Ag (P6$_3$/mmc, no. 194), dilute Si solute by ML-r²SCAN -> impurity solution energy relative to its pure element 0.79 eV
trirutile TiLi$_2$F$_6$ by ML-r²SCAN -> average LTC at 300 K excluding isotope scattering, from r2SCAN Boltzmann transport calculations 2.65 W/m-K
amorphous Ge$_{44}$Al$_{29}$Sn$_{27}$ by ML-r²SCAN+rVV10 (remark: a learned potential made the glass) -> ΔE$_f$ 0.06 eV atom⁻¹
amorphous Ta$_2$O$_5$–ZrO$_2$–TiO$_2$–Nb$_2$O$_5$ (35.9 mol% Ta$_2$O$_5$, 50.7 mol% ZrO$_2$, 8.5 mol% TiO$_2$, 4.9 mol% Nb$_2$O$_5$) by ML-r²SCAN with HSE06's shift (remark: a learned potential made the glass; this method failed a lab check) -> predicted Tauc optical gap 4.53 eV
amorphous HfO$_2$–SiO$_2$–Sc$_2$O$_3$ (63.5 mol% HfO$_2$, 32.3 mol% SiO$_2$, 4.2 mol% Sc$_2$O$_3$) by ML-r²SCAN (remark: a learned potential made the glass) -> low-frequency dielectric constant 12.9
MoTa$_5$ (C2/m, no. 12) by ML-PBEsol -> G-modulus 72 GPa
Zn (10$\bar{1}$0)/1L-PtTe$_2$ by ML-r²SCAN+rVV10 -> unrelaxed work of adhesion 0.53 J/m2
Ba2In3N3 (P-6m2) by ML-r²SCAN -> bulk resistivity at room temperature 71 μΩ-cm